| Formula | Space group | Case | Functional | Remark | Result |
|---|---|---|---|---|---|
| β-Al0.5In0.25Ga1.25O3–β-(Al0.75In0.25)2O3 heterointerface, coherently strained to (001)-oriented β-Al0.75Ga1.25O3 | - | - | an ML model of a dielectric-dependent hybrid+SOC | this method failed a lab check | ΔEv (β-Al0.5In0.25Ga1.25O3 relative to β-Al1.5In0.5O3) 0.30 eV |
| La3Y3Al10O24 | Pmc2_1 | aluminum vacancy (V_Al), at the chemical potential limit most favorable to the defect | ML-r2SCAN with HSE06 band edges | further charges may be stable | defect formation enthalpy with the Fermi energy at midgap 1.55 eV |